Neural-network predictions for known or invented materials.

α-elemental chromium, Ru in dilute solid solution; ML-r2SCAN; solution energy E_sol (elemental solute reference): 0.41 eV
W (Im-3m), dilute Pd solute; ML-r2SCAN; solution energy E_sol (elemental solute reference): 1.48 eV
Ta (elemental tantalum) (Im-3m, #229), Sb in dilute solid solution; ML-r2SCAN; solution energy E_sol (elemental solute reference): -0.46 eV
fcc metallic rhodium, Y in dilute solid solution; ML-r2SCAN; solution energy E_sol (elemental solute reference): -1.12 eV
fcc metallic silver, Sc in dilute solid solution; ML-r2SCAN; solution energy E_sol (elemental solute reference): -0.50 eV
Pt (Fm-3m), dilute Au solute; ML-r2SCAN; solution energy E_sol (elemental solute reference): 0.22 eV
Cu (copper) (P63/mmc, #194), Si in dilute solid solution; ML-r2SCAN; solution energy E_sol (elemental solute reference): -0.24 eV
bcc elemental barium, Zn in dilute solid solution; ML-r2SCAN; solution energy E_sol (elemental solute reference): 0.36 eV